Estimated by a model fitted to DFT

monoclinic HfO2 in P21/c, N–Sn complex (N(O)–Sn(Hf)) / estimated HSE06 (remark: shallow levels aren't counted) / trap level E_t − E_v (2+/1-): 1.74 eV
monoclinic HfZrO4 in Pc, Ca–Ga complex (Ca(Zr)–Ga(O)), long-range-ordered alloy / ML-estimated HSE06 (remark: shallow levels aren't counted) / trap level E_t − E_v (4-/5-): 5.19 eV